Mo (110)/KBr (001) was studied in ML-r2SCAN+rVV10 with HSE06 band edges, where its n-type barrier height equals 1.59 eV.
Within ML-r2SCAN, quasi-harmonic to first order, LaNi₅B₂ (space group Immm, orthorhombic) is found to have an average linear CTE at 300 K (r2SCAN) of 10.6 ppm/°C.
CuGaAl₂O₅ (space group C2/m, monoclinic) was studied in ML-r²SCAN, where its conduction-band effective mass equals 0.53 m_0.
Hg2I3Br (space group Pmm2) was studied in ML-r2SCAN+rVV10, where its formation energy from the elements equals -0.37 eV/atom.